These calculated values have been blurred a little, so none is exact.

The approximate DFT-r2SCAN prediction for the metastable E(3-/4-) - E_VBM of nitrogen at the oxygen position next to gallium at the hafnium position (N_O–Ga_Hf) in monoclinic HfZrO4 (hafnium zirconium oxide) (Pc, an ordered alloy) (remark: Ga_Hf–N_O(-4) can rearrange into a lower defect; some electrons of Ga_Hf–N_O(-4) may be the host's own; the host may rearrange around Ga_Hf–N_O(-4)) is 4.3 eV.
Entry for As for Si in the film (site 11, with 4 Ti and 3 Si as neighbours) at a contact of amorphous Ti0.50Si0.50 on Si, wide sample 5: approximate HSE06 (VASP, unrelaxed, k points: 2) change in electron Schottky barrier height = 0.00 eV.
If approximate DFT-r2SCAN is used for nitrogen-vacancy-assisted migration of nitrogen-site sulfur in zinc-blende BN (q = +2), the resulting E_mig for 3D diffusion is 7.39 eV.
The approximate HSE06 with spin–orbit coupling number for the bulk-to-site segregation energy of substitutional B on Si site 2 (2 Ti, 2 Ge and 2 Si neighbors) in plane 1 of the amorphous Ti0.33(Si,Ge)0.67/Si0.5Ge0.5 interface (sample 4) is -0.4 eV.
Q: What is the approximate DFT-HSE06 complex binding energy (neutral defects, energy cost of separating the pair) for an oxygen vacancy next to nitrogen at the oxygen position (V_O–N_O) in cubic Y2O3? A: about 1.92 eV.
We consider manganese in silver at 450 K, for which the approximate DFT-r2SCAN GB segregation energy at the energetically preferred site is about -0.03 eV.
Estimated change in electron Schottky barrier height for As for Si in plane 4 (site 1, with 2 Ge and 2 Si as neighbours) at a contact of amorphous Ti0.50(Si,Ge)0.50 on Si0.5Ge0.5, wide sample 3 (approximate HSE06 with spin–orbit coupling): about -0.35 eV.
We consider the phosphorus dopant replacing silicon at site 3 of atomic plane 4 (coordinated by 4 Si) at the interface between silicon and amorphous Co0.50Si0.50, sample 2, for which the approximate HSE06 (VASP, unrelaxed, k points: 4) change in electron Schottky barrier height is about -1.12 eV.
Applied to the Au(111)–MnP-type NiSi(210) interface, approximate r2SCAN+rVV10 gives the ideal work of separation as 2.68 J/m^2.
With approximate r2SCAN (VASP, relaxed, force limit: 0.01), the bulk-to-site segregation energy for Ga substituting for Si in atomic plane 4 of the interface between amorphous Ti0.50(Si,Ge)0.50 and Si0.5Ge0.5 (site 1, coordinated by 2 Ge and 2 Si, sample 14) is about -0.21 eV.
Checked the approximate r2SCAN (VASP, relaxed) bulk-to-site segregation energy for sulfur incorporated in place of silicon in amorphous Ti0.50(Si,Ge)0.50 contacting the Si0.5Ge0.5 substrate (site 9, adjacent to 6 Ti and 2 Ge, wide sample 4) and got -1.98 eV.
Approximate r2SCAN+rVV10 | C2/m Al2O3(100) on I-42d CuAlTe2(103) | ideal work of separation | about 0.5 J/m^2
System: Pm-3m SrTiO3(110) on P21/c La2Si2O7(011); functional: approximate r2SCAN+rVV10 with HSE06 band edges; barrier height for holes going from SrTiO3 to La2Si2O7: about 0.07 eV.
